BaScAu4 (P6/mmm) by ML-r2SCAN -> Debye temperature 146 K
La8PtSn2 (C2/m) by ML-r2SCAN -> Debye temperature 152 K
MgMn3VO8 (P3) by ML-r2SCAN+U -> Debye temperature 586 K
TlAcSe2 (R-3m) by ML-r2SCAN+rVV10 -> Debye temperature 171 K
Au4Al3Sn (Pmm2) by ML-r2SCAN -> Debye temperature 200 K
Zr4TiZnGa4 (Pnma) by ML-r2SCAN -> Debye temperature 414 K
ZrSmSi (P-62m) by ML-r2SCAN -> Debye temperature 315 K
aluminium metaphosphate (P2_1/c) by ML-r2SCAN -> Debye temperature 606 K
NaCu3NiO5 (P-1) by ML-r2SCAN -> Debye temperature 461 K
C25H24AgN8O3As (P1) by ML-r2SCAN+rVV10 -> Debye temperature 259 K
Cu3Cr8SnS16 (R3m) by ML-r2SCAN -> Debye temperature 397 K
Sr4CoRu3 (P-31m) by ML-r2SCAN -> Debye temperature 188 K
Eu2Rh3Ga9 (C2/m) by ML-r2SCAN -> Debye temperature 336 K
Zn3Be3O8 (R-3m) by ML-r2SCAN+U -> Debye temperature 554 K
SnTi11 (P6/mmm) by ML-r2SCAN -> Debye temperature 405 K
ordered Hf0.5Zr0.5SnO3 (R-3m) by ML-r2SCAN+U -> Debye temperature 320 K
Ca4Y3AlSi2Ag5 (P4mm) by ML-r2SCAN -> Debye temperature 272 K
CrNi8 (I4/mmm) by ML-r2SCAN -> Debye temperature 513 K
PtNi8 (I4/mmm) by ML-r2SCAN -> Debye temperature 454 K
CsZrVBi2Se2O14 (C2/m) by ML-r2SCAN+rVV10 -> Debye temperature 354 K
YRh2Li2 (P4/mbm) by ML-r2SCAN -> Debye temperature 316 K
Zr2PdIn (P-6) by ML-r2SCAN -> Debye temperature 272 K
Sc3ZnCuAg (P4/mmm) by ML-r2SCAN -> Debye temperature 345 K
CaAu7 (Fm-3m) by ML-r2SCAN -> Debye temperature 132 K
CaZrAs2 (R-3m) by ML-r2SCAN+rVV10 -> Debye temperature 372 K
LaInO (P4/nmm) by ML-r2SCAN -> Debye temperature 179 K
Be3FeGe2N3O16 (P-3) by ML-r2SCAN -> Debye temperature 534 K
ScLa4Se8 (C2) by ML-r2SCAN -> Debye temperature 208 K
Y2Pd4AlGe3 (P-1) by ML-r2SCAN -> Debye temperature 283 K
YTa2CuAl3Ge2 (Amm2) by ML-r2SCAN -> Debye temperature 396 K
LaEuPb10S12 (P-3m1) by ML-r2SCAN+rVV10 -> Debye temperature 213 K
Sc2CaIn2Sb4 (P4332) by ML-r2SCAN+rVV10 -> Debye temperature 227 K